# Surrogate-model predictions (not calculations)

When interstitial Ca diffusion in CaGa2SnN4 (#121) (ion charge: 2, path: the easiest) is calculated with ML-HSE06 on a learned potential's paths, the barrier height for migration is 0.93 eV.
When BaZnVO4(OH) (#62) is calculated with ML-DFT (r2SCAN), the average electron effective mass is 4.3 mₑ.
We ran ML-DFT (r2SCAN) on Au6ZnAl (#187) and found that its formation energy per atom is -0.16 eV per atom.
When a (10-1)-oriented MgMnSb2O6 surface (#15) is calculated with ML-r2SCAN+U, the specific surface energy is 0.56 J m-2.
When the crystalline Ag3Al/a-HfO2 interface, with 7 interfacial O atoms per nm² is calculated with ML-DFT (r2SCAN) (remark: a learned potential made the glass; this method failed a lab check), the effective work function of the metal on the dielectric is 4.94 eV.
When Sn4Se3S5 (#160) is calculated with ML-GW (G0W0@r2SCAN), the predicted band gap E_g is 1.64 eV.
We ran ML-r2SCAN+rVV10 with HSE06 band edges on monoclinic TaSb2(001) on tetragonal HfO2(001) (remark: this method failed a lab check) and found that its electron barrier height is 1.44 eV.
We ran ML-r2SCAN+rVV10 on Sr(111) deposited on Nb-terminated NbB2(0001) (aluminium diboride type) (remark: this method failed a lab check) and found that its W_sep is 2.07 J m-2.
We ran ML-DFT (r2SCAN) on Ti2N on InAlP2(001) and found that its interfacial energy is 0.55 J m-2.
When amorphous Al41Mn32Ta27 oxide is calculated with ML-hybrid DFT (HSE06) (remark: a learned potential made the glass), the predicted band gap E_g including band-tail states is 4.09 eV.
When largely disordered NiTa on amorphous HfO2 is calculated with ML-DFT (r2SCAN) (remark: a learned potential made the glass), the unrelaxed work of adhesion is 3.52 J m-2.
When a HgZnTe (Hg fraction 0.125)/In0.625Al0.125Ga0.25As heterostructure (substrate: InAs0.6875P0.3125(001)) is calculated with ML-HSE06 + SOC (remark: this method failed a lab check), the valence band lineup (first layer measured from the second layer) is 0.10 eV.
When the (100) surface of Be2InPtP4 (I-4) is calculated with an ML model of the study of adsorption in HSE06+D4 (starting from r2SCAN's structures), the oxygen adsorption energy E_ads at the HSE06-D4 level is -1.28 eV.
We ran ML-DFT (r2SCAN) on an isolated Au impurity in beta-tungsten and found that its solution energy referenced to the solute's elemental chemical potential is 1.41 eV.
We ran ML-DFT (r2SCAN) on amorphous W63B14Si23 alloy (remark: a learned potential made the glass) and found that its formation energy E_f is 0.12 eV per atom.
When an InGaAs (In fraction 0.4375)/In0.625Al0.375As0.5625P0.4375 heterostructure (substrate: GaAs(001)) is calculated with ML-HSE06 + SOC (remark: this method failed a lab check), the conduction band lineup (second layer measured from the first layer) is 0.48 eV.
When FeP2MoO8 (#2) is calculated with ML-r2SCAN+U, the formation energy per atom is -2.24 eV per atom.
When Rb2SnO2 (Fdd2) is calculated with ML-r2SCAN, quasi-harmonic to first order, the mean linear thermal expansion coefficient at 300 K from r2SCAN is 22.7 ×10⁻⁶ K⁻¹.
When K4Nb9O16 (#42) is calculated with ML-DFT (r2SCAN), the B_0 is 137 GPa.
When an AlGaAs (Al fraction 0.5625)/GaAsSb (Sb fraction 0.5625) heterostructure (substrate: Ge(110)) is calculated with ML-HSE06 + SOC (remark: this method failed a lab check), the valence band lineup (first layer measured from the second layer) is -1.09 eV.
When C4H10Y2O10Zn (#15) is calculated with ML-r2SCAN+rVV10, the m_h is 8.6 mₑ.
When BaAg2SnSe2O2 (C2) is calculated with ML-hybrid DFT (HSE06), the predicted band gap E_g is 1.18 eV.
We ran ML-DFT (r2SCAN) on Sc6AsPO14 (#2) (at 300 kelvin) and found that its isotopically pure κ_ph is 4.3 W/m·K.
We ran ML-r2SCAN+rVV10 with HSE06 band edges on Pd(001) deposited on SrHfO3(001) (orthorhombic perovskite type) and found that its electron barrier height is 2.69 eV.
We ran ML-DFT (r2SCAN) on Na3CrO4 (#62) (remark: without LO-TO splitting) and found that its highest optical phonon frequency at Γ is 873 cm-1.
When 1L BiOI/Ti(0001) is calculated with ML-r2SCAN+rVV10 with HSE06 band edges (remark: this method failed a lab check), the electron barrier height is -0.64 eV.
We ran ML-DFT (r2SCAN) on CaYAlO4 (I4mm) (remark: without LO-TO splitting) and found that its highest optical phonon frequency at Γ is 738 cm-1.
We ran ML-r2SCAN+rVV10 on cubic GeTe(100)/oP10-CrB4(001) (remark: this method failed a lab check) and found that its W_sep is 2.00 J m-2.
We ran ML-DFT (r2SCAN) on ZrBeP2 (#122) and found that its shear modulus G is 25.9 GPa.
We ran ML-DFT (r2SCAN) on a (131)-oriented CaAl3 surface (#63) and found that its work function φ is 3.72 eV.
When a-Si0.59B0.41O1.032N0.508 is calculated with ML-r2SCAN with HSE06's shift (remark: a learned potential made the glass; this method failed a lab check), the predicted E_Tauc is 5.40 eV.
When Au2WS6 (#2) is calculated with ML-r2SCAN+rVV10, the predicted band gap E_g is 0.23 eV.